Predictions of a model fitted to DFT for real and hypothetical materials (not first-principles results).

| compound | space group | method | remark | top zone-centre optical mode [1/cm] |
|---|---|---|---|---|
| CoAl2O4 | Fd-3m | ML-r²SCAN | without LO-TO splitting | 770 |